Machine-learning estimates, not calculations

compound	method	remark	result
I4/mcm Mo5Si3(100) on P4/mmm K2PdCl4(001)	ML-estimated r²SCAN+rVV10	this method failed a lab check: work of separation	work of separation per unit area 1.57 J m-2
La<sub>2</sub>BiO<sub>2</sub>(101) [I4/mmm] with a TiTc(110) [Pm-3m] overlayer	ML-estimated r²SCAN+rVV10	-	work of separation per unit area 2.01 J m-2
interface between Al(111) and Mo-terminated Mo<sub>2</sub>B(001)	ML-estimated r²SCAN+rVV10	this method has passed no lab check, and failed one on pairs that react	interface separation energy 4.16 J m-2
YbHg(110) [Pm-3m] with a FeAl<sub>6</sub>(100) [Cmcm] overlayer	ML-estimated r²SCAN+rVV10	-	work of separation per unit area 2.15 J m-2
P63/mmc Re(10-11) on Pnma PtGe(001)	ML-estimated r²SCAN+rVV10	-	work of separation per unit area 3.73 J m-2
TiW(100) [Fd-3m] [bcc (100)] with a Be(10-10) [P6<sub>3</sub>/mmc] overlayer	ML-estimated r²SCAN+rVV10	-	work of separation per unit area 4.01 J m-2
interface between Ca(001) and Nb-terminated Nb<sub>2</sub>AlC(0001)	ML-estimated r²SCAN+rVV10	this method has passed no lab check, and failed one on pairs that react	interface separation energy 2.23 J m-2
LaP(100) [Fm-3m] with an YF<sub>3</sub>(010) [Pnma] overlayer	ML-estimated r²SCAN+rVV10	-	work of separation per unit area 0.54 J m-2
Nb<sub>2</sub>AlC(0001) [P6<sub>3</sub>/mmc] with a ZrPtGe(101) [Pnma] overlayer	ML-estimated r²SCAN+rVV10	-	work of separation per unit area 4.5 J m-2
BaTe(100) [Fm-3m] with a LiBr(100) [Fm-3m] overlayer	ML-estimated r²SCAN+rVV10	-	work of separation per unit area 0.27 J m-2
YB<sub>6</sub>(111) [Pm-3m] with an YCu<sub>5</sub>(0001) [P6/mmm] overlayer	ML-estimated r²SCAN+rVV10	-	work of separation per unit area 2.68 J m-2
TiGe<sub>2</sub>(001) [Fddd] with a VH<sub>2</sub>(111) [Fm-3m] overlayer	ML-estimated r²SCAN+rVV10	-	work of separation per unit area 2.38 J m-2
Ga<sub>2</sub>Te<sub>5</sub>(100) [I4/m] with a Sr<sub>4</sub>P<sub>2</sub>O(110) [I4/mmm] overlayer	ML-estimated r²SCAN+rVV10	-	work of separation per unit area 0.63 J m-2
TiTc(110) [Pm-3m] with an Au(110) [Fm-3m] overlayer	ML-estimated r²SCAN+rVV10	-	work of separation per unit area 3.33 J m-2
YGe(111) [Cmcm] with a Pt(100) [Fm-3m] overlayer	ML-estimated r²SCAN+rVV10	-	work of separation per unit area 4.15 J m-2
Pm-3m ThTe(110) on Fd-3m Ge(110)	ML-estimated r²SCAN+rVV10	this method failed a lab check: work of separation	work of separation per unit area 2.04 J m-2